Estimated by a model fitted to DFT

Formula & Theory & Remark & Result \\
\hline
film of Li(110) [Im-3m] on YGe3(010) [Cmcm] & ML-predicted r2SCAN+rVV10 & - & work of separation per unit area 2.22 J m-2 \\
Pm-3m NdZn(110) on Pm-3m TiRe(111) & ML-predicted r2SCAN+rVV10 & - & work of separation per unit area 3.55 J m-2 \\
film of ThIr5(10-10) [P6/mmm] on NiSi(011) [Pnma] & ML-predicted r2SCAN+rVV10 & - & work of separation per unit area 4.51 J m-2 \\
Pt3Sn(111) on TiO2(001) (brookite structure) & ML-predicted r2SCAN+rVV10 & this method failed a lab check: a work of adhesion's change between two substrates & interface separation energy 1.08 J m-2 \\
film of Sb(0001) [R-3m] on CdSe(110) [F-43m] & ML-predicted r2SCAN+rVV10 & this method failed a lab check: work of separation & work of separation per unit area 0.26 J m-2 \\
film of Ni3B(010) [Pnma] on SrHBr(001) [P4/nmm] & ML-predicted r2SCAN+rVV10 & this method failed a lab check: work of separation & work of separation per unit area 0.73 J m-2 \\
film of Dy(10-10) [P6_3/mmc] on CaCN2(01-12) [R-3m] & ML-predicted r2SCAN+rVV10 & this method failed a lab check: work of separation & work of separation per unit area 1.13 J m-2 \\
film of CoGa(110) [Pm-3m] on CuAlTe2(103) [I-42d] & ML-predicted r2SCAN+rVV10 & this method failed a lab check: work of separation & work of separation per unit area 1.24 J m-2 \\
R-3 BiI3(01-12) on I41/a BaMoO4(112) & ML-predicted r2SCAN+rVV10 & - & work of separation per unit area 0.44 J m-2 \\
film of LaPd3(100) [Pm-3m] on YCuO2(11-22) [P6_3/mmc] & ML-predicted r2SCAN+rVV10 & this method failed a lab check: work of separation & work of separation per unit area 1.66 J m-2 \\
film of CdO(100) [Fm-3m] on GdTaO4(001) [P2/c] & ML-predicted r2SCAN+rVV10 & - & work of separation per unit area 1.06 J m-2 \\
film of SrS2(112) [I4/mcm] on ScF3(100) [Pm-3m] & ML-predicted r2SCAN+rVV10 & - & work of separation per unit area 0.99 J m-2 \\
P6/mmm LaZn5(11-21) on Pbcn W2C(010) & ML-predicted r2SCAN+rVV10 & - & work of separation per unit area 3.65 J m-2 \\
film of Al(111) [Fm-3m] on Mo3Ge(111) [Pm-3n] & ML-predicted r2SCAN+rVV10 & - & work of separation per unit area 3.84 J m-2 \\
film of PtO2(100) [Pnnm] on Rb2Se(110) [Fm-3m] & ML-predicted r2SCAN+rVV10 & - & work of separation per unit area 1.18 J m-2 \\
film of Ni2Si(001) [Pnma] on ZrO2(110) [Pca2_1] & ML-predicted r2SCAN+rVV10 & this method failed a lab check: work of separation & work of separation per unit area 2.51 J m-2 \\